ML estimates.

Formula, Space group, Theory, Remark, κ_min [W/m·K]
tetragonal ordered Hf3Al0.5Ga0.5CoRh5, P42/nnm, ML-r2SCAN, "probably metallic, and in good metals electrons carry most of the heat", 0.89
orthorhombic Al2Co3Ga, Cmmm, ML-r2SCAN, "probably metallic, and in good metals electrons carry most of the heat", 1.62